To the reader: each result here is what a machine-learned model estimates the named functional would give, not a calculation or measurement. Some random noise has been added.

For the segregation energy for the Ga-on-Si substitution at the Si(111) face beneath a layer of NbPt2 (relaxed from COD 1523673) (remark: an idealized interface), the ML-estimated r2SCAN value is -0.8 eV.
With ML-estimated r2SCAN, the segregation energy (final minus initial energy as the dopant leaves the semiconductor interior for the best interface site) for an interstitial Ru atom at the junction of amorphous Sc0.9Hf0.1O1.55 and Si(001) (remark: an idealized interface; a learned potential made the glass) is -0.1 eV.
The solute segregation energy (energy with the dopant at its preferred interface site less that with it in the semiconductor) obtained with ML-estimated r2SCAN for one Mn atom in an interstitial position at the interface of Ge(110) with an overlayer of CaGe (remark: an idealized interface) is -1.0 eV.
The ML-estimated r2SCAN data give the dopant segregation energy for the W interstitial at the interface that Si(001) forms with YH2 (relaxed from COD 9009050) (remark: an idealized interface) as -2.12 eV.
Our ML-estimated r2SCAN estimate of the segregation energy (energy change on moving the dopant from inside the semiconductor to its most stable interface site) for the Pt2Ge (Fe2P type)/Ge(001) heterointerface hosting an extra Li atom between lattice sites (remark: an idealized interface) is -1.2 eV.
For the Zn-on-Si substitution placed at the PtGe-on-Si(001) interface (remark: an idealized interface), the segregation energy per atom (most stable interface position minus a position inside the semiconductor) at the ML-estimated r2SCAN level of theory is -1.78 eV.
The table lists the ML-estimated r2SCAN dopant segregation energy for N substituting for Ge at the buried interface of YC2 (relaxed from COD 1532420)-covered Ge(111) (remark: an idealized interface) as -4.74 eV.
The short answer is that the ML-estimated r2SCAN dopant segregation energy (best interface site relative to the semiconductor interior, negative if the interface is preferred) for Sb at a site normally held by Si located at the SiGe(110)/NiGe (MnP type) boundary (remark: an idealized interface) is -1.6 eV.
Here the dopant segregation energy (positive if the dopant prefers the semiconductor interior to every interface site) for a substitutional In atom at the junction of Cd and Si(111) (remark: an idealized interface) is given by ML-estimated r2SCAN as -1.34 eV.
We report the ML-estimated r2SCAN segregation energy (best interface site versus semiconductor bulk, negative values favour pile-up) for an interface between Ni2Ge and Ge(001) containing interstitial Al (remark: an idealized interface) as -2.3 eV.
ML-estimated r2SCAN predicts the energy of segregation (dopant at the optimal interface site minus dopant in the semiconductor) for a substitutional Bi atom at the interface between alpha-FeSi2 and Si(001) (remark: an idealized interface) to be -1.9 eV.
The short answer is that the ML-estimated r2SCAN interface segregation energy (referenced to the dopant inside the semiconductor, negative if the best interface site attracts it) for Cl at an interstitial site at an interface site in the La/Ge(111) stack (remark: an idealized interface) is -4.9 eV.
[ML-estimated r2SCAN] The segregation energy (best interface site versus semiconductor bulk, negative values favour pile-up) for the Nb_i defect where amorphous Ho0.7Si0.3O1.41N0.16 meets Ge(001) (remark: an idealized interface; a learned potential made the glass) is about -7.8 eV.
Modelling a single Ru interstitial at the boundary between Ge(111) and a film of Ta (remark: an idealized interface) with ML-estimated r2SCAN, one finds that the solute segregation energy (energy with the dopant at its preferred interface site less that with it in the semiconductor) is about -2.60 eV.
With ML-estimated r2SCAN, the segregation energy for a single Au interstitial at the interface between CuTe (relaxed from COD 1526237) and Si(001) (remark: an idealized interface) is about -2.2 eV.
